# Estimates from a network trained on simulations for real and hypothetical materials

amorphous Fe77B14Cr9 was studied in ML-DFT-r2SCAN (remark: a learned potential made the glass), where its formation energy equals 0.12 eV atom⁻¹.